Rough figures, taken from calculations and perturbed at random

Formula, System, Method, Hopping barrier for long-range diffusion (in all three dimensions) [eV]
α-Al2O3, C_O + V_O complex carrying total charge 0, approximate HSE06, 2.48